Estimates, from a fitted model

Each compound, then its ML-estimated mean atomic volume [Å³]
AlC1.9F0.1H6TeCl3: 16.72
C9SeS3N9: 17.18
Dy3SiBr3: 27.7
strontium copper ruthenium oxide (Sr10Cu5Ru10O29): 12.38
Rb4Ti3Te9 (space group P21/c): 36.1
tin oxide (Sn4O3): 19.66
FeGeSe3: 22.4
strontium chromium phosphide (Sr3CrP3): 25.5